Approximate values from a learned model for known or invented materials.

Q: What does ML-r2SCAN give for BaPtSn2Ge (space group I4mm)?
A: The luminous transmittance T_lum for a 10 nm thin film is 20 %.

Q: What does ML-r2SCAN give for YMgZnGaSi (space group I4/mcm)?
A: The luminous transmittance T_lum for a 10 nm thin film is 19 %.

Task: estimate the ML-r2SCAN result for LaMgInGaPd2 (space group P-3m1).
Answer: luminous transmittance T_lum for a 10 nm thin film 39 %

Task: estimate the ML-r2SCAN result for YAg (space group Pnma).
Answer: luminous transmittance T_lum for a 10 nm thin film 39 %

Q: What does ML-r2SCAN give for TiZnBN (space group P4/nmm)?
A: The luminous transmittance T_lum for a 10 nm thin film is 29 %.

Task: estimate the ML-r²SCAN+rVV10 result for GeTh4Te7 (space group P-3m1).
Answer: luminous transmittance T_lum for a 10 nm thin film 45 %

Task: estimate the ML-r2SCAN result for Sr5Pd2Ag (space group I4/mcm).
Answer: luminous transmittance T_lum for a 10 nm thin film 45 %

Task: estimate the ML-r²SCAN+rVV10 result for Sr6AuN2 (space group C2/m).
Answer: luminous transmittance T_lum for a 10 nm thin film 61 %